ML estimates for known or invented materials.

According to ML-r²SCAN, Ag1 La6 Ni1 [No. 139] has a minimum plasma energy ħω_p of 2.26 eV.
At the ML-r²SCAN level, Al5 Cu1 La2 [No. 63] shows a minimum plasma energy ħω_p of 2.27 eV.
According to ML-r²SCAN, Fe6 Mn4 Ta1 Ti1 [No. 123] has a minimum plasma energy ħω_p of 2.30 eV.
According to ML-r²SCAN, Sc3Hf3RuBi2 [P-62m] has a minimum plasma energy ħω_p of 1.72 eV.